Estimated by a model fitted to DFT

4H-SiC (space group P63mc), first-neighbour pair formed by a single Y atom replacing C and substitutional B on the Si site by ML-predicted HSE06 (remark: shallow levels aren't counted) → ε(-1/-2) referenced to the valence band edge 2.87 eV
zinc-blende ZnTe, B substituting for Zn with substitutional Al on the Zn site as its nearest neighbour by surrogate HSE06 → binding energy (attraction positive) for Al_Zn(+1) + B_Zn(-1) → Al_Zn–B_Zn(0) 0.49 eV
SiGe, ordered as zinc blende (the real alloy is random), B on Si's site next to Y on Si's site by ML-predicted HSE06 → binding energy (positive if they attract) (B_Si(-1) + Y_Si(+1) + h⁺ → B_Si–Y_Si(+1)) 0.59 eV
rutile GeO2, complex of a single C interstitial and F on the O sublattice at nearest-neighbour separation by ML-estimated HSE06 → neutral binding energy 0.81 eV